ML-r2SCAN gives TiMo3Si2 [P63/mmc, #194] a magnetisation of 0.046 T.